Estimates, from a fitted model

# ML-estimated elastic stiffness constant C13 [gigapascals]; ML-estimated energy of formation [eV/atom]; ML-estimated highest zone-centre phonon frequency [cm⁻¹]
BaC2O6Zn, 49.7 -2.12 1400
Ca2Ga12Pd, 41.1 -0.35 250
Br6Cl3Sb2Y, 8.4 -1.25 290
CoO3Zr, 114 -2.74 680
CoH2S0.16O1.84, 33.8 -1.10 3400
I3NiRb (P63/mmc), 7.7 -0.87 210
Ge0.6Pd1.4, 140 -0.52 250
YZn2B2N, 73 -0.73 910
Ba6H6O13Ti2, 40.2 -2.57 2200
AsInSe4, 19.2 -0.28 290
NiY2, 45.6 -0.31 180
Mn0.34Sn3.66, 28.6 -0.05 160
BN0.96S0.04, 58 -1.33 1400
RbNa0.08Li0.92Zn2O3, 45.7 -1.79 690
Ce2N2S, 64 -2.01 570
Cl3RbZn, 10.5 -1.84 310
Rh3Si, 193 -0.55 350
AlHoPdTb, 66 -0.74 250
Zn0.4Ni0.6F2 (P4_2/mnm, No. 136), 90 -2.41 540
NaNi5Sn4, 67 -0.25 280